# A fitted model's guesses for real and hypothetical materials (not first-principles results)

[ML-HSE] Ga8Y7Ac7P3N27 in #15: predicted band gap = 2.75 eV